Machine-learning estimates, not calculations

Calculations on Ba in interstitial configuration [+2] in HfO2 in P21/c (monoclinic) with ML-r2SCAN yield an activation energy for migration of 2.21 eV.
With ML-estimated HSE06, we obtain for Sn interstitial, q = 0 in SiC (3C) a diffusion barrier of 2.3 eV.
With ML-r2SCAN, we obtain for Pt atom at an interstitial site with charge +1 in ZnS in F-43m (zinc-blende) a migration enthalpy of 0.54 eV.
With surrogate r2SCAN, we obtain for Al-site Sr with an adjacent Al vacancy in Al (fcc) a migration energy of 1.73 eV.
With ML-predicted HSE06, we obtain for N atom at an interstitial site [-1] in CdTe (zinc-blende) a diffusion barrier of 1.04 eV.
With ML-estimated r2SCAN, we obtain for Sb in interstitial configuration with charge +3 in Sc2O3 in Ia-3 (bixbyite) a migration barrier of 1.74 eV.
With surrogate HSE06, we obtain for interstitial gold diffusion in Ga2O3 in C2/m (β-phase, charge +3) a migration barrier of 1.16 eV.
With ML-predicted r2SCAN, we obtain for Ar interstitial in the -2 charge state in Si2N2O in Cmc21 (orthorhombic) an energy barrier for diffusion (excluding formation) of 1.19 eV.
With ML-HSE06, we obtain for the N interstitial in charge state +1 in GeO2 (α-quartz) an energy barrier for diffusion (excluding formation) of 1.55 eV.
With estimated r2SCAN, we obtain for Hf(Zn) diffusing via V(Zn) in charge state 0 in ZnSe in F-43m (zinc-blende) an activation energy for migration of 1.65 eV.
With surrogate r2SCAN, we obtain for Sn on interstitial sites carrying total charge +4 in Cu2O in Pn-3m (cuprite) a migration barrier of 1.09 eV.
Calculations on H on interstitial sites in the +1 charge state in In2O3 in Ia-3 (bixbyite) with ML-predicted r2SCAN yield a migration barrier of 0.98 eV.